Machine-learning estimates

With ML-HSE06 + spin-orbit coupling, we obtain for GaAs0.6875Sb0.3125/In0.0625Al0.875Ga0.0625As on In0.0625Ga0.9375As(001) (remark: this method failed a lab check) a hole barrier from the first layer into the second of 0.95 eV. Calculations on LiBeAlSi3As6 (I-4, #82) with ML-r2SCAN yield an energy of formation of -0.32 eV/atom.